orthorhombic SrAl$_{2}$O$_{2}$Se$_{2}$ (Cccm, orthorhombic), at 300 K
functional: ML-r²SCAN+rVV10
lattice thermal conductivity without isotope scattering: 4.5 W/(m·K)

Sr2ZnP2 (Ibam), at 300 K
functional: ML-r²SCAN+rVV10
lattice thermal conductivity without isotope scattering: 3.04 W/(m·K)

MgGaAlSe4 (P-1), at 300 K
functional: ML-r²SCAN+rVV10
lattice thermal conductivity without isotope scattering: 4.8 W/(m·K)

monoclinic MgB$_{12}$C$_{2}$ (C2/c, monoclinic), at 300 K
functional: ML-r2SCAN
lattice thermal conductivity without isotope scattering: 53 W/(m·K)

monoclinic Sr$_{2}$Ca$_{2}$SbSN (P2/m, monoclinic), at 300 K
functional: ML-r2SCAN
lattice thermal conductivity without isotope scattering: 2.63 W/(m·K)

tetragonal Na$_{4}$PuMo$_{4}$O$_{16}$ (I4$_{1}$/a, tetragonal), at 300 K
functional: ML-r²SCAN+U
lattice thermal conductivity without isotope scattering: 1.08 W/(m·K)

BaSrZr2O6 (P4/mmm), at 300 K
functional: ML-r2SCAN
lattice thermal conductivity without isotope scattering: 3.7 W/(m·K)

NiNb2N4 (C2/c)
functional: ML-r2SCAN
isotropic average of the lattice thermal conductivity tensor at room temperature without isotopic disorder (phonon Boltzmann equation, r2SCAN meta-GGA): 9.9 W/(m·K)

MnAlBO5 (P21/c), at 300 K
functional: ML-r²SCAN+U
lattice thermal conductivity without isotope scattering: 29.7 W/(m·K)

tetragonal LiMgAlP$_{2}$ (P-4m2, tetragonal), temperature: 300
functional: ML-r2SCAN
isotropic average of the lattice thermal conductivity tensor at room temperature without isotopic disorder (phonon Boltzmann equation, r2SCAN meta-GGA): 13.6 W/(m·K)

BaAgAs (P63/mmc)
functional: ML-r²SCAN+rVV10
isotropic average of the lattice thermal conductivity tensor at room temperature without isotopic disorder (phonon Boltzmann equation, r2SCAN meta-GGA): 3.21 W/(m·K)

tetragonal KCdInO$_{3}$ (I-42d, tetragonal), temperature: 300
functional: ML-r²SCAN+rVV10
isotropic average of the lattice thermal conductivity tensor at room temperature without isotopic disorder (phonon Boltzmann equation, r2SCAN meta-GGA): 2.14 W/(m·K)

monoclinic AgCrSe$_{2}$ (P2/c, monoclinic), at 300 K
functional: ML-r²SCAN+U
lattice thermal conductivity without isotope scattering: 1.70 W/(m·K)

orthorhombic Ag$_{2}$MnO$_{2}$ (Immm, orthorhombic), at 300 K
functional: ML-r²SCAN+U
lattice thermal conductivity without isotope scattering: 3.21 W/(m·K)

rhombohedral ZnGe$_{4}$Se$_{5}$ (R3m, rhombohedral), at 300 K
functional: ML-r²SCAN+rVV10
lattice thermal conductivity without isotope scattering: 2.70 W/(m·K)

K2Fe2Sb2O7 (P-3m1), at 300 K
functional: ML-r2SCAN
lattice thermal conductivity without isotope scattering: 1.88 W/(m·K)

GdTeCl (P4/nmm), at 300 K
functional: ML-r2SCAN
lattice thermal conductivity without isotope scattering: 3.23 W/(m·K)

hexagonal ZnMoN$_{2}$ (P6$_{3}$/mmc, hexagonal), at 300 K
functional: ML-r2SCAN
lattice thermal conductivity without isotope scattering: 15.1 W/(m·K)

orthorhombic K$_{2}$MgTe$_{2}$ (Cmc2$_{1}$, orthorhombic), temperature: 300
functional: ML-r²SCAN+rVV10
isotropic average of the lattice thermal conductivity tensor at room temperature without isotopic disorder (phonon Boltzmann equation, r2SCAN meta-GGA): 1.09 W/(m·K)

tetragonal Cs$_{2}$InGaTe$_{4}$ (I-42m, tetragonal)
functional: ML-r²SCAN+rVV10
isotropic average of the lattice thermal conductivity tensor at room temperature without isotopic disorder (phonon Boltzmann equation, r2SCAN meta-GGA): 1.18 W/(m·K)

MnGa3O6 (Ibca), at 300 K
functional: ML-r²SCAN+U
lattice thermal conductivity without isotope scattering: 10.9 W/(m·K)

monoclinic TmTiO$_{3}$Cl (C2/m, monoclinic), temperature: 300
functional: ML-r2SCAN
isotropic average of the lattice thermal conductivity tensor at room temperature without isotopic disorder (phonon Boltzmann equation, r2SCAN meta-GGA): 4.1 W/(m·K)

triclinic Ti$_{3}$Mn$_{7}$Al$_{2}$Si$_{3}$O$_{26}$ (P1, triclinic), at 300 K
functional: ML-r²SCAN+U
lattice thermal conductivity without isotope scattering: 6.3 W/(m·K)

monoclinic Ba$_{5}$H$_{12}$C$_{5}$SN$_{2}$O$_{3}$ (C2, monoclinic)
functional: ML-r2SCAN
isotropic average of the lattice thermal conductivity tensor at room temperature without isotopic disorder (phonon Boltzmann equation, r2SCAN meta-GGA): 1.07 W/(m·K)